Q: What does ML-r2SCAN+rVV10 give for RhBi2S4Br (C2/m, no. 12)?
A: The D_calc is 6.70 g cm⁻³.

Q: What does ML-r²SCAN give for Ag3TaSe2S2 (Cmm2)?
A: The effective electron mass in the c direction is 0.80 mₑ.

Q: What does ML-r²SCAN give for AuGaLa8Cs2O16 (P-1, no. 2)?
A: The energy separation between the two highest valence bands is 0.035 eV.

Task: estimate the ML-r2SCAN+rVV10 result for DyKS2 (R-3m, no. 166) (at 300 kelvin).
Answer: phonon frequency at which cumulative κ_lat reaches 50% of the total 63.9 1/cm

Q: What does ML-r²SCAN give for Au2NiIrLa (P21/m, no. 11)?
A: The bare Drude plasma energy is 3.10 eV.

Task: estimate the ML-r2SCAN+rVV10 result for Np3CeK2Si2S8 (Pmm2, no. 25).
Answer: largest intraband plasma frequency 1.11 eV

Task: estimate the ML-r²SCAN result for Rb2GeSi3O9 (P21, no. 4).
Answer: C44 30.3 GPa

Task: estimate the ML-r²SCAN result for Ga3Pb2Ca (P4/mmm, no. 123).
Answer: imaginary part of the interband dielectric function at 1 eV 63

Q: What does ML-r2SCAN+rVV10 give for Dy2S (C2/m, no. 12)?
A: The wavelength of the dip in reflectivity is 511 nm.

Q: What does ML-r²SCAN give for Pt2CaGe2 (I4/mmm, no. 139)?
A: The F_vib including zero-point energy at 298 K is -43 meV atom⁻¹.

Task: estimate the ML-r²SCAN result for ZnInMoSc (F-43m, no. 216).
Answer: imaginary part of the interband dielectric function at 5 eV 9.4

Q: What does ML-r2SCAN+rVV10 give for TaTlK3O3F3 (I4mm, no. 107)?
A: The valence-band density-of-states effective mass is 3.07 mₑ.